Values estimated by a neural network for known or invented materials

With ML-r2SCAN+rVV10 and HSE06, we obtain for C4H12Cl2FeO4 [P21/c] a high-frequency dielectric constant ε_∞ of 2.46.

Calculations on Pd3Co4Ga [Immm] with ML-r2SCAN yield a ħω_p of 5.13 eV.